Estimates, from a fitted model

Columns: ML-estimated low-frequency dielectric constant; ML-estimated band gap [electron volts]
Mn0.94Zn0.06WO4 is 15 2.8
Cs2SeTi3O9 is 23 3.2
tetragonal Al2SrP2N6 (I4/mmm) is 11 4.7
Tl12SiO20 is 21 2.3
PdZr4TeO13 is 19 2.4
Ni2BaF6 is 7.4 5.2
Ba0.97Mn0.03BrF is 8 6.2
NdBa2AsO6 is 19 4.5